Estimated by a model fitted to DFT

Calculations on cubic RuSi(100) on a monoclinic MgV2O6(001) substrate with ML-predicted r2SCAN+rVV10 yield a work of separation of 1.31 J/m².

With ML-predicted r2SCAN+rVV10, we obtain for cubic NbO(110) on an orthorhombic FeAl3Si2(001) substrate a work of separation of 2.4 J/m².

With ML-predicted r2SCAN+rVV10, we obtain for cubic LuPd(110) on a chalcopyrite CuAlTe2(110) substrate (remark: this method failed a lab check: work of separation) a work of separation of 1.61 J/m².

Calculations on Fm-3m Pd(111) on F-43m InSb(100) with ML-predicted r2SCAN+rVV10 (remark: this method failed a lab check: work of separation) yield a work of separation of 2.45 J/m².

With ML-predicted r2SCAN+rVV10, we obtain for C2/m NbTe2(20-1) on I4/mmm BaO2(001) (remark: this method failed a lab check: work of separation) a work of separation of 0.38 J/m².

With ML-predicted r2SCAN+rVV10, we obtain for hexagonal SrAg5(11-21) on a β-Ta2N(10-10) substrate a work of separation of 2.46 J/m².

With ML-predicted r2SCAN+rVV10, we obtain for P6222 TaGe2(0001) on P4/mmm TiAl(101) a work of separation of 3.96 J/m².

With ML-predicted r2SCAN+rVV10, we obtain for D022 NbGa3(101) on a tetragonal NbAs(001) substrate a work of separation of 4.12 J/m².

Calculations on cubic Ca(100) on a hcp Lu(10-10) substrate with ML-predicted r2SCAN+rVV10 yield a work of separation of 1.47 J/m².

Calculations on Pm-3m TmIn3(100) on I4/mcm TiSb2(110) with ML-predicted r2SCAN+rVV10 yield a work of separation of 1.77 J/m².

Calculations on Sr(111)/layered boron nitride-structured BN(0001) with ML-predicted r2SCAN+rVV10 (remark: this method failed its lab check) yield a work of separation of 0.26 J/m².

Calculations on tetragonal TiAl3(001) on an orthorhombic NiSi(001) substrate with ML-predicted r2SCAN+rVV10 yield a work of separation of 3.39 J/m².

With ML-predicted r2SCAN+rVV10, we obtain for hexagonal Pm(0001) on a cubic CoAl(110) substrate a work of separation of 3.2 J/m².

Calculations on TiSi2(010) (Fddd) on a tetragonal LuPO4(110) substrate with ML-predicted r2SCAN+rVV10 (remark: this method failed a lab check: work of separation) yield a work of separation of 0.87 J/m².

Calculations on tetragonal BaCu2O2(112) on an orthorhombic InS(010) substrate with ML-predicted r2SCAN+rVV10 yield a work of separation of 0.98 J/m².

With ML-predicted r2SCAN+rVV10, we obtain for cubic ZrC(100) on an orthorhombic HfSi2(001) substrate a work of separation of 2.29 J/m².

With ML-predicted r2SCAN+rVV10, we obtain for hexagonal AlB2(0001) on a cubic CoSi2(111) substrate a work of separation of 2.31 J/m².

Calculations on hexagonal Zr5Al3C(10-10) on an orthorhombic Nb2B3(010) substrate with ML-predicted r2SCAN+rVV10 yield a work of separation of 3.72 J/m².

With ML-predicted r2SCAN+rVV10, we obtain for hexagonal Tc(10-10) on a hexagonal Re(0001) substrate a work of separation of 5.46 J/m².

Calculations on P-6m2 WN(10-12) on Pm-3m BaSnO3(110) with ML-predicted r2SCAN+rVV10 (remark: this method failed a lab check: work of separation) yield a work of separation of 3.47 J/m².

With ML-predicted r2SCAN+rVV10, we obtain for rhombohedral InSe(0001) on a cubic Rb2SnCl6(110) substrate a work of separation of 0.16 J/m².

With ML-predicted r2SCAN+rVV10, we obtain for tetragonal NbAs(001) on a cubic LaPt2(100) substrate a work of separation of 3.28 J/m².

With ML-predicted r2SCAN+rVV10, we obtain for fcc Cu(111) on a β-W(100) substrate a work of separation of 4.38 J/m².

With ML-predicted r2SCAN+rVV10, we obtain for hexagonal PdTe(10-10) on a monoclinic Ta2Se3(10-1) substrate a work of separation of 0.46 J/m².

With ML-predicted r2SCAN+rVV10, we obtain for orthorhombic VB(010) on a monoclinic Ir4Si5(001) substrate a work of separation of 4.83 J/m².

Calculations on tetragonal CoPt(100) on a hexagonal WN(10-10) substrate with ML-predicted r2SCAN+rVV10 yield a work of separation of 2.8 J/m².

Calculations on hexagonal MgB2(0001) on a cubic NiAl(111) substrate with ML-predicted r2SCAN+rVV10 yield a work of separation of 4.08 J/m².

Calculations on I4/mmm Pt2Si(101) on P63/mmc Ta2GaC(0001) with ML-predicted r2SCAN+rVV10 yield a work of separation of 4.18 J/m².

Calculations on hexagonal Pm(0001) on a cubic Ge(110) substrate with ML-predicted r2SCAN+rVV10 (remark: this method failed a lab check: work of separation) yield a work of separation of 2.64 J/m².

Calculations on orthorhombic Sr3GeO(100) on a rhombohedral RbHoS2(0001) substrate with ML-predicted r2SCAN+rVV10 yield a work of separation of 0.94 J/m².

Calculations on fcc Pd(110) on a cubic AuZn(111) substrate with ML-predicted r2SCAN+rVV10 yield a work of separation of 3.94 J/m².

Calculations on orthorhombic PtO2(110) on a rock-salt LiH(100) substrate with ML-predicted r2SCAN+rVV10 yield a work of separation of 2.19 J/m².